{"formula": "Si15Bi4Pt5S8", "sg": "I4/mmm, No. 139", "xc": "ML-r2SCAN+rVV10", "incompressibility K [GPa]": 79}
{"formula": "Ru3Ga3Mn6U3O26", "sg": "C2/m, No. 12", "xc": "ML-r2SCAN+U shifted to the HSE06 gap", "refractive index n (λ = 589 nm)": 2.85}
{"formula": "Rh4IrBi", "sg": "C2/c", "xc": "ML-r2SCAN", "R(633 nm) [%]": 70.8}
{"formula": "Pt2Nd2Ca", "sg": "R-3, No. 148", "xc": "ML-r2SCAN", "F_vib(600 K) [meV per atom]": -243}
{"formula": "InRuCa2", "sg": "P3m1, No. 156", "xc": "ML-r2SCAN", "LSPR quality factor −ε′/ε″ (λ = 633 nm)": 0.34}
{"formula": "Nb2Ru5Bi", "sg": "Pbam", "xc": "ML-r2SCAN", "reflectivity at the bottom of the spectral dip [%]": 57.5}
{"formula": "C6H7N3OS", "sg": "P-1, No. 2", "xc": "ML-r2SCAN", "r2SCAN-calculated gap in the absence of spin-orbit effects [eV]": 2.96}
{"formula": "C2/m NbAs2(20-1) on top of Pm-3m HoHg(100)", "xc": "ML-r2SCAN+rVV10", "contact potential [eV]": 1.73}
{"formula": "La6GeO2N2", "sg": "C2/m, No. 12", "xc": "ML-r2SCAN", "worst-axis ρ0λ [×10⁻¹⁶ Ω m²]": 35.9}
{"formula": "AgRh2HfMg2", "sg": "P4/mmm, No. 123", "xc": "ML-r2SCAN", "SOC-corrected formation energy [eV per atom]": -0.54}
{"formula": "TiY3O6", "sg": "Pm, No. 6", "xc": "ML-r2SCAN+U and HSE06", "largest longitudinal component of the piezoelectric stress tensor in any direction [C m⁻²]": 0.67}
{"formula": "PtMg3", "sg": "P63cm, No. 185", "xc": "ML-r2SCAN", "hyperbolic window width [eV]": 0.000}
{"formula": "MnCu4Te4", "sg": "P-3m1, No. 164", "xc": "ML-r2SCAN", "ferromagnetic stabilization energy relative to the lowest competing magnetic order [meV per magnetic atom]": -4}
{"formula": "Rb3HSe2O8", "sg": "C2/c", "xc": "ML-r2SCAN", "predicted aV (lowest direct gap) [eV]": -1.50}
{"formula": "Al7O2F17", "sg": "C2", "xc": "ML-HSE06", "predicted Eg (direct) [eV]": 7.64}
{"formula": "V(110)/α-cristobalite-structured SiO2(111)", "xc": "ML-r2SCAN+rVV10", "remark": "this method failed a lab check", "work of adhesion (capped at twice the metal surface energy) [J m⁻²]": 1.57}
{"formula": "TlSnVCl6", "sg": "P312", "xc": "ML-r2SCAN+U+rVV10", "hole effective mass along the c axis [m0]": 2.34}
{"formula": "Os(0001) on YB2(10−11) (aluminium diboride structure)", "xc": "ML-r2SCAN+rVV10", "remark": "this method failed a lab check", "work of adhesion (capped at twice the metal surface energy) [J m⁻²]": 3.71}
{"formula": "ReAl5TiSc2", "sg": "Pmm2, No. 25", "xc": "ML-r2SCAN", "real part ε1 of the complex permittivity for 633 nm light": 2.1}
{"formula": "Cu2PtCa2", "sg": "Immm, No. 71", "xc": "ML-r2SCAN", "elastic stiffness constant C44 [GPa]": 20.1}
{"formula": "Ni(001)/TaSi2(11−21)", "xc": "ML-r2SCAN+rVV10", "remark": "this method failed a lab check", "wetting angle θ [°]": 52}
{"formula": "BPBr6", "sg": "Pnma, No. 62", "xc": "ML-HSE06", "predicted direct band gap with SOC [eV]": 3.96}
{"formula": "MoAlAcO6", "sg": "P312, No. 149", "xc": "ML-r2SCAN shifted to the HSE06 gap", "refractive index n (λ = 589 nm)": 2.18}
{"formula": "Cu3La", "sg": "Pmmn, No. 59", "xc": "ML-r2SCAN", "root-mean-square Fermi velocity [×10⁵ m/s]": 4.40}
{"formula": "Sn2Cu17", "sg": "R-3m, No. 166", "xc": "ML-r2SCAN", "ε2^inter(0.5 eV)": 147}
{"formula": "W2CuCaSrO9", "sg": "P21/c, No. 14", "xc": "ML-r2SCAN", "largest frequency gap in the phonon band structure [1/cm]": 44}
{"formula": "Ni5SiSb", "sg": "P4/mmm, No. 123", "xc": "ML-r2SCAN", "root-mean-square Fermi velocity [×10⁵ m/s]": 3.57}
{"formula": "La2MgV3BPt6Rh6", "sg": "Cmmm, No. 65", "xc": "ML-r2SCAN", "elastic stiffness constant C11 [GPa]": 289}
{"formula": "SeRuO3", "sg": "R-3", "xc": "ML-r2SCAN+U and HSE06", "combined IR intensity of all vibrational modes [km/mol]": 3773}
{"formula": "EuRbSb", "sg": "P4/nmm, No. 129", "xc": "ML-r2SCAN+rVV10", "SOC-corrected formation energy [eV per atom]": -0.95}
{"formula": "Co4Pd2Ca2P5", "sg": "I4/mmm, No. 139", "xc": "ML-r2SCAN", "Debye temperature [K]": 492}
{"formula": "Sn4InAg3Ba2", "sg": "P-4m2, No. 115", "xc": "ML-r2SCAN+rVV10", "root-mean-square Fermi velocity [×10⁵ m/s]": 7.05}